Crystal	Functional	Remark	Result
Pm3̄m MgAg(110) contact to Cmc2₁ disilicon dinitride oxide (100)	ML-r2SCAN+rVV10 with HSE06 band edges	this method failed a lab check	Schottky barrier height for electrons 3.5 eV
SiO₂/HfO₂ (amorphous, oxide dipole layer with Li/La = 50/50)	ML-r2SCAN meta-GGA	a learned potential made the glass; this method failed a lab check; the HfO2 is largely crystalline	threshold voltage shift -0.78 V